Calculated results with some random noise added

Al in Fm-3m, substitutional Au on the Al sublattice diffusing with a Al vacancy, fcc | approximate r2SCAN | migration barrier (in all three dimensions): 1.02 eV
zinc-blende GaAs, Al interstitial in the +3 charge state | approximate HSE06 | kinetic barrier to long-range diffusion (in all three dimensions): 0.84 eV
SiC, diffusing Mn interstitials [+1], 4H | approximate HSE06 (remark: The lowest form's or the saddle's largest moves, in the smaller cell and then in HSE06, add up to over 0.8 Å, so HSE06's value is less sure; At the highest saddle the closed shell isn't the lowest electronic state; If the spin changes on the way, to 2 unpaired electrons, the barrier in r2SCAN in the smaller cell could be as low as 3.01 eV; If the spin changes on the way, to 4 unpaired electrons, the barrier in r2SCAN could be as low as 2.41 eV; If the spin changes on the way, to 4 unpaired electrons, the barrier in HSE06 could be as low as 2.28 eV) | migration energy (within the (0 0 1) plane): 3.71 eV
ZnO in P63mc, vacancy-mediated Ni_Zn (V_Zn partner) carrying total charge -2, wurtzite, unpaired electrons: 2 | approximate r2SCAN | migration enthalpy (within the (0 0 1) plane): 0.97 eV